Estimates only: a machine-learned model predicted what each named method would give, and no value below is a calculation or measurement. Some random noise has been added.

Here the dopant segregation energy for interstitial Fe placed at the C49-TiSi2-on-SiGe(001) interface (remark: an idealized interface) is given by ML-predicted r2SCAN as -2.9 eV.
Checked the ML-predicted HSE06 interstitial detachment energy (cost of moving the added interstitial far from the cluster, all species neutral) for the defect in silicon made by adding the Mn_i defect to the In2V cluster and got 2.0 eV.
Question: For Sb substituting for Si placed at the Eu (bcc)-on-Si(001) interface (remark: an idealized interface), what is the interface segregation energy (referenced to the dopant inside the semiconductor, negative if the best interface site attracts it) in ML-predicted r2SCAN? Answer: -4.1 eV.
The neutral complex binding energy obtained with ML-predicted HSE06 for the nearest-neighbour pair of C on the W sublattice and an extra B atom on the monolayer in monolayer WS2 is about 5.6 eV.
Evaluating the pairwise binding energy for the Cu-on-B substitution paired with Fe at a site normally held by B at nearest-neighbour distance in BAs (F-43m) (remark: all defects neutral) with ML-predicted HSE06 gives 0.3 eV.
ML-predicted r2SCAN predicts the segregation energy per dopant atom for Co at an interstitial site at the junction of YGe and SiGe(110) (remark: an idealized interface) to be -1.7 eV.
